# Predictions of a model fitted to DFT for known or invented materials (not calculations)

ML-r2SCAN+rVV10 run on MgO-BaO-TiO2 glass (20 mol% BaO and 10 mol% TiO2, balance MgO) (remark: a learned potential made the glass) finished: per-atom formation energy = -3.0 eV atom⁻¹
ML-r2SCAN+rVV10 run on Ge41Nb34Ag17Ga8 glass (remark: a learned potential made the glass) finished: per-atom formation energy = 0.0 eV atom⁻¹
ML-r2SCAN+rVV10 run on Bi2O3-SiO2 glass (47.1 mol% Bi2O3, balance SiO2) (remark: a learned potential made the glass) finished: per-atom formation energy = -2.0 eV atom⁻¹
ML-DFT-r2SCAN run on N43Ni42Zr15 glass (remark: a learned potential made the glass) finished: per-atom formation energy = -0.4 eV atom⁻¹
ML-r2SCAN+rVV10 run on amorphous B67Al33 oxide (remark: a learned potential made the glass) finished: per-atom formation energy = -2.7 eV atom⁻¹
ML-r2SCAN+rVV10 run on B45Ga36Sb19 glass (remark: a learned potential made the glass) finished: per-atom formation energy = 0.2 eV atom⁻¹
ML-r2SCAN+rVV10 run on Al0.57Si0.35Hf0.08O0.79N0.62 glass (remark: a learned potential made the glass) finished: per-atom formation energy = -2.3 eV atom⁻¹
ML-r2SCAN+rVV10 run on Te70S25Ge5 glass (remark: a learned potential made the glass) finished: per-atom formation energy = 0.1 eV atom⁻¹
ML-r2SCAN+rVV10 run on B2O3-SiO2-ZrO2 glass (31.8 mol% SiO2 and 16.7 mol% ZrO2, balance B2O3) (remark: a learned potential made the glass) finished: per-atom formation energy = -2.8 eV atom⁻¹
ML-DFT-r2SCAN run on Mg72Ta28 glass (remark: a learned potential made the glass) finished: per-atom formation energy = 0.2 eV atom⁻¹
ML-r2SCAN+rVV10 run on B2O3-SiO2-WO3 glass (33.6 mol% SiO2 and 13.7 mol% WO3, balance B2O3) (remark: a learned potential made the glass) finished: per-atom formation energy = -2.6 eV atom⁻¹
ML-DFT-r2SCAN run on Co61B36Cr3 glass (remark: a learned potential made the glass) finished: per-atom formation energy = 0.0 eV atom⁻¹